Calculated results with some random noise added

With approximate DFT-HSE06, we obtain for In on Hf's site next to Mg on Hf's site in monoclinic HfO2 (P21/c) a pair binding energy (In_Hf^-1 + Mg_Hf^0 -> (In_Hf–Mg_Hf)^-1, positive means attraction) of 0.29 eV.